Output of a DFT surrogate (not calculations).

With ML-DFT (PBEsol), we obtain for Sc₁₂Co₅Bi (Immm, No. 71) a bulk modulus B0 of 83 GPa. With ML-DFT (r2SCAN), we obtain for Sc6VPdO7 (I41md) a bulk modulus B0 of 166 GPa.